These calculated values have been blurred a little, so none is exact

* elemental silicon, Ga at a substitutional site paired with N at a substitutional site (Ga(Si)–N(Si)): approximate HSE06 hybrid DFT E_bind for Ga(Si)⁻ + N(Si)⁺ -> (Ga(Si)-N(Si))⁰ (positive means attraction) 1.44 eV